Machine-learning estimates (not calculations):

When KW2BO8 in P1 is calculated with ML-r2SCAN+rVV10, the heat of formation is -2.41 eV/atom. We ran ML-r2SCAN on AuPdS4 in C2/m, no. 12 and found that its heat of formation is -0.09 eV/atom. When GaSn2SbO6 in R3, no. 146 is calculated with ML-r2SCAN, the heat of formation is -1.63 eV/atom. We ran ML-r2SCAN on Zn3AgSr2Ge4 in P-4m2, no. 115 and found that its heat of formation is -0.37 eV/atom. When MnFr2Te2 in Ibam, no. 72 is calculated with ML-r2SCAN+rVV10, the heat of formation is -1.06 eV/atom. We ran ML-r2SCAN on CaCo2AlSb in P4/nmm and found that its heat of formation is -0.31 eV/atom. When Pd14CrNb in P4/mmm, no. 123 is calculated with ML-r2SCAN, the heat of formation is -0.19 eV/atom. When Cd2ClF3 in Cmcm is calculated with ML-r2SCAN, the heat of formation is -2.19 eV/atom. We ran ML-HSE06 on GaSc2AuO5 in P-6m2, no. 187 and found that its heat of formation is -2.57 eV/atom. We ran ML-r2SCAN+rVV10 on La6ZnSb2 in P-62m and found that its heat of formation is -0.77 eV/atom. When NbIn6Si9PdO16 in Cmcm, no. 63 is calculated with ML-r2SCAN, the heat of formation is -2.14 eV/atom. We ran ML-r2SCAN on ZrSr2O3 in Immm, no. 71 and found that its heat of formation is -2.90 eV/atom.